- Ta<sub>2</sub>O<sub>5</sub>–SiO<sub>2</sub>–MgO glass (32.5 mol% Ta<sub>2</sub>O<sub>5</sub>, 59.6 mol% SiO<sub>2</sub>, 7.9 mol% MgO): ML-DFT (r2SCAN) (remark: a learned potential made the glass) energy of formation per atom -2.94 eV per atom
- amorphous Si69Ta31 oxynitride with 35% N: ML-DFT (r2SCAN) (remark: a learned potential made the glass) energy of formation per atom -2.15 eV per atom
- amorphous Sb76Ta24 oxynitride with 18% N: ML-DFT (r2SCAN) (remark: a learned potential made the glass) energy of formation per atom -1.75 eV per atom
- As<sub>17</sub>Te<sub>34</sub>S<sub>49</sub> glass (at.%): ML-r²SCAN+D3 (remark: a learned potential made the glass) energy of formation per atom 0.04 eV per atom